rhombohedral KNdS2 in R-3m, temp. 300 K by ML-r²SCAN -> lattice thermal conductivity κl in the absence of isotopic disorder 4.2 W/mK
monoclinic Ca6Ge2PbS3 in P21 by ML-HSE06 -> ε_inf 10.1
a-Hf–Ta–Ge–O (26.5 at.% Hf, 3.9 at.% Ta, 2.3 at.% Ge and 67.3 at.% O) by ML-r²SCAN (remark: a learned potential made the glass) -> zero-frequency dielectric constant 18.3
Na6H5F in C2/m by ML-r²SCAN -> valence-band hole effective mass 2.67 mₑ
Li2Sr2UO2S4 in P-1, Sr and Li on each other's sites, charge: 0 by ML-r²SCAN -> site-exchange energy for two neighboring atoms 1.56 eV
InxGa1−xSb (x = 0.125)/AlxGa1−xSb (x = 0.0625) heterojunction, coherently strained to (110)-oriented GaAs0.5625Sb0.4375 by ML-HSE06+SOC (remark: this method failed a lab check) -> conduction band offset (Al0.0625Ga0.9375Sb relative to In0.125Ga0.875Sb) 0.13 eV
amorphous Ga0.5Si0.5O1.5N0.17 on 4H-SiC by ML-r²SCAN with hybrid band edges (remark: a learned potential made the glass; this method failed a lab check) -> ΔEc (Ga0.5Si0.5O1.5N0.17 minus 4H-SiC) 0.52 eV
amorphous Ta28Si37Te35 by ML-r²SCAN (remark: a learned potential made the glass) -> zero-frequency dielectric constant 18.1